| Crystal | Symmetry | Case | Functional | Remark | Trap level Et − Ev (+/0) [eV] |
|---|---|---|---|---|---|
| LiHo3Ge2O8F2 | C2/c | Co on F's site | ML-r2SCAN with HSE06 band edges | further charges may be stable; 4f levels left out | 3.41 |
| ScAlSe3 | R3m | antisite Se on the Al sublattice (Se_Al) | ML-HSE06 | further charges may be stable | 0.43 |
| Sr10Al2Sb3P3 | P21/c | Ti incorporated on the Al sublattice (Ti_Al) | ML-r2SCAN with HSE06 band edges | further charges may be stable | 0.60 |
| yttrium sulfofluoride | P-6m2 | H at an interstitial site (H_i) | ML-HSE06 | further charges may be stable | 2.39 |
| BiMgVO5 | P21/c | H at an interstitial site (H_i) | ML-r2SCAN with HSE06 band edges | further charges may be stable | 3.05 |
| niobium trisulphide | P-1 | F incorporated on the S sublattice (F_S) | ML-DD-RSH-CAM | further charges may be stable | 0.33 |
| RbCsS | Pnma | Ba incorporated on the Cs sublattice (Ba_Cs) | ML-DD-RSH-CAM | further charges may be stable | 4.42 |
| BaAu2O4 | I41/a | Cl on O's site | ML-HSE06 | further charges may be stable | 2.30 |
| Pt2SnS6 | C2/m | Sb on Sn's site | ML-DD-RSH-CAM | further charges may be stable | 1.48 |
| Be2SnSiP4 | I-4 | N incorporated on the Si sublattice (N_Si) | ML-HSE06 | further charges may be stable | 0.76 |
| Ca4Al2Si2O11 | C2 | Al on Ca's site | ML-r2SCAN with HSE06 band edges | further charges may be stable | 5.15 |
| potassium beryllium phosphate | Pna21 | F incorporated on the O sublattice (F_O) | ML-HSE06 | further charges may be stable | 4.68 |
| tetragonal zirconium(IV) oxide | - | N incorporated on the O sublattice (N_O) | ML-r2SCAN with HSE06 band edges | further charges may be stable | 2.19 |
| YAgS2 | I41md | Br incorporated on the S sublattice (Br_S) | ML-HSE06 | further charges may be stable | 1.91 |
| strontium gallium tantalate | I4/m | Ho incorporated on the Sr sublattice (Ho_Sr) | ML-r2SCAN with HSE06 band edges | further charges may be stable; 4f levels left out | 4.83 |
| ZnIn4P4S | R3m | S vacancy | ML-HSE06 | further charges may be stable | 0.52 |
| trechmannite (AgAsS2) | - | Zr incorporated on the S sublattice (Zr_S) | ML-HSE06 | further charges may be stable | 1.10 |
| Ba2Bi2O2S3 | C2/m | antisite S on the O sublattice (S_O) | ML-r2SCAN with HSE06 band edges | further charges may be stable | 0.20 |
| Ca4Si2GeO10 | C2/m | N incorporated on the O sublattice (N_O) | ML-r2SCAN with HSE06 band edges | further charges may be stable | 0.59 |
| Ca8Gd15AgO32 | C2/m | Ni incorporated on the Ca sublattice (Ni_Ca) | ML-HSE06 | further charges may be stable | 0.58 |
| elemental selenium | P3121 | Zn at an interstitial site (Zn_i) | ML-r2SCAN+rVV10 with HSE06 band edges | further charges may be stable | 0.69 |
| Ga3O3(PO4) | R3m | S on O's site | ML-r2SCAN with HSE06 band edges | further charges may be stable | 1.72 |
| ordered In0.75Ga0.25As | P-43m | Sn incorporated on the In sublattice (Sn_In) | ML-DD-RSH-CAM | further charges may be stable | 0.64 |
| Tl2TaNbO6 | R3 | antisite Tl on the Ta sublattice (Tl_Ta) | ML-HSE06 | further charges may be stable | 0.43 |
| dirubidium disulfide | P-62m | B incorporated on the S sublattice (B_S) | ML-HSE06 | further charges may be stable | 1.01 |
| scandium orthoborate | R-3c | Hf incorporated on the Sc sublattice (Hf_Sc) | ML-r2SCAN with HSE06 band edges | further charges may be stable | 5.72 |
| Sm3Au3Bi4 | I-43d | Zr incorporated on the Sm sublattice (Zr_Sm) | ML-HSE06 | further charges may be stable; 4f levels left out | 0.75 |
| ordered Ge0.5Si0.5S2 | I-4 | Sb incorporated on the Ge sublattice (Sb_Ge) | ML-r2SCAN with HSE06 band edges | further charges may be stable | 1.87 |
| BiTeO4 | C2 | I incorporated on the O sublattice (I_O) | ML-HSE06 | further charges may be stable | 2.57 |
| indium monophosphide | P63mc | H at an interstitial site (H_i) | ML-r2SCAN+rVV10 with HSE06 band edges | further charges may be stable | 1.22 |
| AgCd2GaSe4 | I-42m | In incorporated on the Cd sublattice (In_Cd) | ML-HSE06 | further charges may be stable | 1.44 |
| germanous oxide | Pca21 | In incorporated on the Ge sublattice (In_Ge) | ML-HSE06 | further charges may be stable | 0.53 |